Formula  Symmetry  Theory  Imaginary dielectric function ε_2 (interband only) at 3 eV
In3Pd12Ga  P4/mmm  ML-DFT (r2SCAN)  11
TaNbO4  P2/c  ML-DFT (r2SCAN)  2.8
Sr2Ca3Ta15N5  P-6m2  ML-DFT (r2SCAN)  12
La2CrPtZn4  Amm2  ML-DFT (r2SCAN)  13